Calculated results with some random noise added

compound	symmetry	system	functional	pair binding energy (positive if bound) for Ca_Al (q = -1) + Y_Al (q = 0) ⇌ (Ca_Al–Y_Al) (q = -1) [eV]
alpha-Al2O3	R-3c, #167	Ca substitutional on Al next to an Y substitutional on Al	approximate HSE06 hybrid DFT	0.06